A fitted model's guesses for real and hypothetical materials:

Tl3Mn(ClO3)6 (P-1) by ML-r²SCAN → cohesive energy 2.87 eV atom⁻¹
Ca2GaRe3GeMo9 (P6_3/mmc) by ML-r²SCAN → cohesive energy 5.34 eV atom⁻¹
Y2BiS (R-3m) by ML-r²SCAN+rVV10 → cohesive energy 5.26 eV atom⁻¹
Ta2Sc13Ir8B6 (Fm-3m) by ML-r²SCAN → cohesive energy 6.50 eV atom⁻¹
CsXeF7 (P213) by ML-r²SCAN → cohesive energy 2.19 eV atom⁻¹
V3In2C (P4_132) by ML-r²SCAN → cohesive energy 4.55 eV atom⁻¹
Ca2MgO3 (Immm) by ML-r²SCAN → cohesive energy 5.45 eV atom⁻¹
Sc6Ir5In (Immm) by ML-r²SCAN → cohesive energy 6.18 eV atom⁻¹
Ti3Mn3Ir3Ga2Pd (Imm2) by ML-r²SCAN → cohesive energy 5.22 eV atom⁻¹
Ti5B2P (I4/mcm) by ML-r²SCAN → cohesive energy 5.74 eV atom⁻¹
Ba2Sc4Ni3Sb4S2 (P-4m2) by ML-r²SCAN → cohesive energy 4.59 eV atom⁻¹
LiMgBr3 (Pm-3m) by ML-r²SCAN → cohesive energy 3.10 eV atom⁻¹